Approximate values: calculated results with some random noise added.

Here the 3D migration barrier for As migration by the vacancy mechanism in C (Fd-3m, diamond-cubic, on C's site, paired with a vacancy of C, charge -1) (remark: r2SCAN's barrier changed by -0.77 eV from the smaller supercell to the larger, so it may not be converged in the cell's size) is given by approximate r2SCAN as about 8.14 eV.
For the migration energy along [0 0 1] for iron interstitial migration in orthorhombic HfO$_{2}$ (#29, polar orthorhombic, triply positive, unpaired electrons: 1) (remark: If the spin changes on the way, to 5 unpaired electrons, the barrier in r2SCAN could be as low as 2.20 eV; If the spin changes on the way, to 5 unpaired electrons, the barrier in HSE06 could be as low as 2.04 eV; If the spin changes on the way, to 3 unpaired electrons, the barrier in r2SCAN in the smaller cell could be as low as 2.30 eV), the approximate r2SCAN value is about 2.79 eV.
For V$_{\mathrm{Al}}$-mediated Si$_{\mathrm{Al}}$ diffusion in monoclinic Al$_{2}$O$_{3}$ (#12, θ-phase, doubly negative), we find the approximate r2SCAN migration energy along [0 1 0] to be about 3.21 eV.
Density functional theory with approximate r2SCAN puts the migration barrier in the (0 0 1) plane for Sn migration by the interstitial mechanism in La2O3 (P-3m1, hexagonal, charge +4) at about 1.15 eV.
Estimated 3D migration barrier for Cu migration by the interstitial mechanism in In2O3 (Ia-3, bixbyite, charge +2, unpaired electrons: 1) (approximate HSE06): about 0.41 eV.
Going by approximate HSE06, the migration barrier in the (0 0 1) plane for V$_{\mathrm{Ga}}$-mediated La$_{\mathrm{Ga}}$ diffusion in GaN (triply negative) should be about 2.39 eV.
The 3D migration barrier that approximate r2SCAN assigns to In migration by the vacancy mechanism in ZnSe (F-43m, zinc-blende, on Zn's site, paired with a vacancy of Zn, charge -1) is about 1.15 eV.
Q: What is the approximate r2SCAN 3D migration barrier for antimony interstitial migration in tetragonal GeO$_{2}$ (#136, rutile, triply positive)? A: about 2.8 eV.
For reference, the approximate r2SCAN 3D migration barrier for beryllium interstitial migration in Ge (doubly positive) is 0.44 eV.
With exchange and correlation described by approximate r2SCAN, the 3D migration barrier for V$_{\mathrm{N}}$-mediated C$_{\mathrm{N}}$ diffusion in cubic ZrN (#225, rock-salt) is about 5.15 eV.
Note on vanadium interstitial migration in tetragonal TiO$_{2}$ (#136, rutile, net charge +5) (remark: In r2SCAN a form with the displaced host atom further from the guest, or the host further rearranged, lies up to 0.3 eV below the lowest compact form): migration energy along [0 0 1] with approximate HSE06 is about 0.60 eV.
Approximate r2SCAN | phosphorus interstitial migration in GaSb (singly positive) | 3D migration barrier | about 0.51 eV
Going by approximate r2SCAN, the migration energy along [0 0 1] for tungsten interstitial migration in rhombohedral Al$_{2}$O$_{3}$ (#167, corundum, doubly positive, unpaired electrons: 2) (remark: 1 of the search's elastic bands or relaxations gave no result, which could hide a lower path) should be about 3.67 eV.
Next is indium interstitial migration in hexagonal WS$_{2}$ (#194, bulk 2H, singly positive) (remark: r2SCAN's barrier changed by -0.28 eV from the smaller supercell to the larger, so it may not be converged in the cell's size), where approximate r2SCAN puts the migration barrier in the (0 0 1) plane at 1.67 eV.
Entry for vacancy-mediated vanadium diffusion on the aluminum sublattice in Al: approximate r2SCAN 3D migration barrier = about 1.73 eV.
